ML estimates for materials that may not exist:

CuInAuSiTe4 (space group I-4)
functional: ML-HSE06+D3
predicted E_gap: 0.65 eV

Na2Zr2Sc2MnS9 (space group I-4m2)
functional: ML-evGW0
predicted E_gap: 1.83 eV

CsCoCl3·2H2O (space group Pcca)
functional: ML-HSE
predicted E_gap: 4.70 eV

strontium iridium rhodium oxide Sr12IrRh7O32 (space group P1)
functional: ML-HSE
predicted E_gap: 1.02 eV

Sr3ScInS4O19 (space group P3221)
functional: ML-HSE
predicted E_gap: 5.62 eV

cesium lead magnesium iodide Cs4PbMg3I12 (space group R-3m)
functional: ML-HSE
predicted E_gap: 3.41 eV

B19Cl12N2O2 (space group C2221)
functional: ML-HSE
predicted E_gap: 1.86 eV

KAgThTe3 (space group R-3m)
functional: ML-HSE
predicted E_gap: 1.87 eV

Ca3In6Rh intermetallic (space group I4/m)
functional: ML-HSE
predicted E_gap: 0.00 eV

CsGd2CuN4 (space group C2/m)
functional: ML-HSE
predicted E_gap: 0.68 eV

O2N2 (space group P21/c)
functional: ML-HSE
predicted E_gap: 4.77 eV

Ti13Nb6CoN17 (space group Pm-3m)
functional: ML-HSE
predicted E_gap: 0.00 eV

Ga2Si7C7N2 (space group Pmn21)
functional: ML-HSE
predicted E_gap: 2.60 eV

Ca3Mg4Zn2Bi2Rh2 (space group Pnma)
functional: ML-HSE
predicted E_gap: 0.00 eV

Cs5Rb5AuCl6F3 (space group Pm)
functional: ML-HSE
predicted E_gap: 4.34 eV

Li4BeAl4Ni2P4S19 (space group P1)
functional: ML-GW (G0W0 from HSE06)
predicted E_gap: 3.02 eV

lithium palladium chloride Li2PdCl5 (space group Cmcm)
functional: ML-HSE
predicted E_gap: 0.40 eV

NiMn(SeO4)2 (space group I-4m2)
functional: ML-HSE
predicted E_gap: 3.99 eV

TiPdSn intermetallic (space group P21/m)
functional: ML-HSE
predicted E_gap: 0.00 eV

potassium copper zinc fluoride K2Cu3ZnF12 (space group R-3m)
functional: ML-HSE
predicted E_gap: 0.00 eV

copper chromium strontium sulfide CuCrSrS4 (space group P21/m)
functional: ML-HSE
predicted E_gap: 0.00 eV

Hf2PNSe (space group Pnma)
functional: ML-HSE
predicted E_gap: 0.38 eV

NaCaTiSbO6 (space group P21/m)
functional: ML-HSE
predicted E_gap: 4.22 eV

KNaSb2Se4 (space group P2/c)
functional: ML-HSE
predicted E_gap: 1.45 eV

C7H6N4 (space group P21/c)
functional: ML-DD-RSH-CAM with spin-orbit coupling
predicted E_gap: 5.80 eV

KNiP3O9 (space group R3)
functional: ML-HSE
predicted E_gap: 6.31 eV

TeSbSe (space group C2)
functional: ML-DD-r2SCANH with spin-orbit coupling
predicted E_gap: 0.61 eV

Be8Cd8Ge16SbP31 (space group P1)
functional: ML-HSE06 with spin-orbit coupling
predicted E_gap: 1.50 eV

YZr2Ta3Al3Ir6 (space group R3m)
functional: ML-HSE
predicted E_gap: 0.04 eV

chromium hydride CrH3 (space group R-3)
functional: ML-HSE
predicted E_gap: 3.69 eV

SnTeO4F2 (space group P-421m)
functional: ML-HSE
predicted E_gap: 3.21 eV

H3P7O9 (space group P-1)
functional: ML-HSE
predicted E_gap: 4.90 eV